Rough figures, taken from calculations and perturbed at random

w-AlN, complex of Ge replacing an Al atom and a Zn_Al substitution by approximate HSE06 -> complex binding energy with E_F at mid-gap 0.39 eV
beta-Ga2O3 (C2/m), single S atom replacing O as a nearest neighbour of the Ti_Ga substitutional defect by approximate HSE06 -> position of the +3/+1 level above the VBM 1.49 eV